# Learned estimates of DFT results

B2S6Al [C2/m] by ML-r2SCAN meta-GGA => bulk elastic modulus 17.8 GPa
hexagonal Sc3Zr2Sn3 [#193] by ML-r2SCAN meta-GGA => bulk elastic modulus 89 GPa